Estimates, from a fitted model

# ML-estimated band gap [eV]; ML-estimated bulk modulus B [GPa]; ML-estimated melting temperature [K]; ML-estimated formation enthalpy [eV/at.]; ML-estimated Youngs modulus [GPa]
HfSe1.88Te0.12 is 0.92 36.9 1688 -1.44 57
PbGe0.94Sn0.06S4 is 2.17 25.2 968 -0.37 34
LaTeF is 1.76 71 1768 -2.99 90
K4Fe2CuCl12 is 1.84 21.0 704 -1.58 23
Pb0.8Sn0.2Se0.69Te0.31 is 0.07 47.5 1175 -0.44 64
K2BaNa0.43P2S5.57 is 3.57 22.3 1016 -1.25 30
InAgIrS4 (Imma) is 1.25 89 1336 -0.53 75
ZnS8Sn6 is 1.44 34.1 982 -0.53 47
KAlZn2O4 is 4.41 99 1692 -2.35 100
Nb2Se4Si is 0.68 70 1522 -0.92 100
CsRb0.9Li0.1F2Se8 is 2.01 15.0 637 -0.77 19
K3NaPb2Se9 is 1.51 18.5 757 -0.71 24
Sn0.3TePb0.7 is 0.12 40.8 1126 -0.35 62
ZnNa2HfS4 is 2.73 47.5 1343 -1.50 60
GaP0.947Sb0.053 is 2.09 84 1544 -0.49 130
Pb0.9Sr0.1S is 0.91 51 1284 -0.67 70
KSr0.2Ba0.8CO3F is 6.26 45.9 1304 -2.64 53
TlLaS2 is 2.46 39.9 1495 -1.71 55
CuCd1.9Mg0.1InSe4 is 1.16 52 1259 -0.62 49
Sr2V4(TeO6)3 is 2.53 56 1170 -2.18 75
SrAg2SiTe4 is 1.13 33.9 1090 -0.58 34
Zn0.04Sr0.96Se is 3.80 47.0 2096 -2.27 69
Sr2Fe1.94Y0.06Sb2O is 0.32 58 1466 -1.20 80
K10Co2Hf3Sb6Se22 is 1.18 26.1 998 -0.95 34